Estimates, from a fitted model

Columns: ML-estimated Debye temperature [K]; ML-estimated thermal expansion coefficient [10⁻⁶ K⁻¹]; ML-estimated bulk modulus B [GPa]
Ba0.92Ni4As7.44Sn4.56 [Im-3] 288, 13, 90
AgGdSrTe3 178, 16, 39
B4 Ir1 557, 6.4, 280
CuIr2Te3.69S0.31 [P-3m1] 161, 11, 75
Bi3 Gd1 131, 17, 52
C1 Co6 Nb6 411, 9, 240
Co0.0584Fe2.8616Ge1.02Te2 214, 15, 44
EuPd2Si1.7Ge0.3 261, 13, 110
Fe0.51Rh1.49 433, 10, 230
Ga1 H12 P1 Sn3 208, 26, 12
Co13 Gd1 405, 11, 170
YPt2In [P63/mmc] 219, 12, 130
Ba4 Ga1 Ge1 N5 271, 13, 74
P0.18Mo0.82 408, 7.2, 270
Co2.98Mn1.02 467, 11, 170
Ca5 Pd3 232, 21, 45
Ga2 Mn3 O18 Si6 566, 7.4, 110
Ce1 Ga4 Rh1 Si2 [P4/mmm] 318, 13, 100
Sn1.8Bi0.2Pd 200, 15, 90
BaAg13 [Fm-3c] 207, 18, 80
WO2.91F0.09 377, 5.4, 120
C4 V3 Zr1 848, 8, 260
B3 Ca1 Cu1 S6 [Cc] 388, 10, 63
Fe1 Ta1 Ti1 Zr1 277, 8, 150